A fitted model's guesses for possibly hypothetical materials (not first-principles results):

We ran ML-r2SCAN+rVV10 on amorphous Al69Ge13Zr9Si9 oxide (remark: a learned potential made the glass) and found that its Young's modulus is 136 GPa. We ran ML-DFT (PBEsol) on Nb₆As₇ (P6̄2m) and found that its bulk modulus is 149 GPa.